Compound, Symmetry, Method, Spin-splitting coefficient αCB [eV Å]
Cs5Sr2Br3Cl6, P21/c, ML-r2SCAN + SOC, 0.000
C14H8Br4K2O5, C2/c, ML-r2SCAN + SOC, 0.000
Sr2Hf8Hg2GeO22, Cm, ML-r2SCAN + SOC, 0.079
Ba4BPO9, P3221, ML-r2SCAN + SOC, 0.060